Learned estimates of DFT results for materials that may not exist:

ML-r2SCAN+rVV10 predicts that the (021) surface of Y11Mg9Pd4 (Cmmm) has a surface energy of 1.21 J/m2.

ML-r2SCAN+rVV10 predicts that Ir(100)/ML MoSSe (S side down) has a unrelaxed work of separation of 1.89 J/m².